Surrogate-model predictions

Cd on Hf's site next to In on Hf's site in monoclinic HfO2 [P21/c] was studied in ML-DFT-HSE06 (remark: shallow levels aren't counted), where its (+/0) charge transition level above the VBM equals 0.29 eV.
Within estimated DFT-r2SCAN, Ni migration by the interstitial mechanism in BAs [F-43m] (zinc-blende, charge +2) is found to have a migration barrier of 1.71 eV.
Ca on Ga's site next to a vacancy of Ga in β-Ga2O3 [C2/m] was studied in surrogate DFT-HSE06, where its association energy (Ca_Ga′ + v_Ga′′ → (Ca_Ga-v_Ga)′′′, isolated defects minus complex) equals -0.2 eV.
The (Te_O + Ga_Si) complex in alpha-quartz silicon dioxide [P3₂21, no. 154] was studied in estimated DFT-HSE06, where its association energy (E_F at the CBM, isolated defects minus complex) equals 0.34 eV.
Migration of the O_C–v_C pair in 3C-silicon carbide (neutral) was studied in ML-estimated DFT-r2SCAN, where its migration barrier equals 4.02 eV.
Within surrogate DFT-HSE06, the (Nᵢ + B_Ga) complex in cubic gallium(III) arsenide is found to have an association energy (neutral defects, isolated defects minus complex) of 0.66 eV.
Within ML-predicted DFT-HSE06, Be on In's site next to P on In's site in bixbyite In2O3 [Ia-3] is found to have an association energy (Be_In• + P_In•• → (Be_In-P_In)•••, isolated defects minus complex) of 0.62 eV.
Within ML-estimated DFT-HSE06, an interstitial vanadium atom complexed with an interstitial oxygen atom in diamond cubic silicon [Fd3̄m, no. 227] is found to have an association energy (Oᵢ× + vanadiumᵢ•• → (Oᵢ-vanadiumᵢ)••, isolated defects minus complex) of 0.58 eV.
Y on Zr's site next to interstitial Fe in monoclinic ZrO2 [P21/c] was studied in ML-predicted DFT-HSE06, where its association energy (Y_Zr′ + Feᵢ• → (Y_Zr-Feᵢ)×, isolated defects minus complex) equals 0.38 eV.
The (Clᵢ + C_Ga) complex in wurtzite gallium(III) nitride was studied in estimated DFT-HSE06, where its association energy (neutral defects, isolated defects minus complex) equals 3.02 eV.
The (Re_Mo + Be_Mo) complex in 2H-molybdenum disulphide was studied in estimated DFT-HSE06, where its association energy (Be_Mo′′ + Re_Mo• → (Be_Mo-Re_Mo)′, isolated defects minus complex) equals 0.88 eV.
Within estimated DFT-HSE06, Fe on Al's site next to Fe on Al's site in wurtzite AlN [P63mc] is found to have an association energy (E_F at the CBM, isolated defects minus complex) of -0.31 eV.
The (Sc_Al + As_O) complex in theta-aluminum oxide was studied in ML-predicted DFT-HSE06, where its association energy (neutral defects, isolated defects minus complex) equals 0.07 eV.
Scandium interstitial migration in zircon-type ZrSiO₄ (+3 charge state) was studied in ML-DFT-r2SCAN, where its migration barrier equals 0.57 eV.
F on N's site next to In on B's site in h-BN [P63/mmc] was studied in estimated DFT-HSE06 (remark: shallow levels aren't counted), where its (0/−) charge transition level below the CBM equals 0.91 eV.
Interstitial Be next to interstitial Cu in alpha-SnO [P4/nmm] was studied in estimated DFT-HSE06, where its association energy (Beᵢ•• + Cuᵢ• + 2 e⁻ → (Beᵢ-Cuᵢ)•, isolated defects minus complex) equals -0.13 eV.
Within ML-predicted DFT-HSE06, Ag on W's site next to Te on S's site in 2H-WS2 [P63/mmc] (remark: shallow levels aren't counted) is found to have a (0/−) charge transition level below the CBM of 1.11 eV.
Within surrogate DFT-HSE06, the (Naᵢ + Sc_Si) complex in β-silicon nitride (remark: shallow levels aren't counted) is found to have a (0/2−) charge transition level above the VBM of 5.23 eV.
Within ML-estimated DFT-HSE06, C on O's site next to Te on O's site in HfZrO4 [Pc] (an ordered alloy) is found to have an association energy (C_O′′ + Te_O× → (C_O-Te_O)′′, isolated defects minus complex) of 0.39 eV.